Estimates, from a fitted model

# ML-estimated modulus of rigidity [GPa]; ML-estimated Young's modulus [GPa]; ML-estimated T_m [kelvin]
Ni2C (Fm-3m) | 72 192 1400
cubic Y0.95La0.05S (Fm-3m, #225) | 48.7 121 2300
orthorhombic K2Ga0.01Ge0.99N3 (Imm2, #44) | 19.8 51 980
Eu3Ga3SbP4 | 33.3 81 1400
SeCl6 | 4.75 12.3 260
Sm4AlGe (F-43m) | 29.8 77 1300
tetragonal Mo5GeB2 (I4/mcm, #140) | 139 361 2400
Mg3Al2Si2.25Ge0.75O12 | 91 228 1900
KErSe1.6S0.4 (R-3m) | 26.8 66 1700
cubic titanium(IV) phosphide (Ti3P4) (I-43d, #220) | 77 192 1800
La1.98Ce0.02Zn17 | 53 139 1200
RbYF4 | 22.7 58 1200
Nd2SrAl2S7 | 32.1 79 1500
TiZnSb2Ru2 | 65 168 1500
KSrF3 | 22.8 57 1400
La2Sn2S2O5 (I4/mmm) | 55 141 1800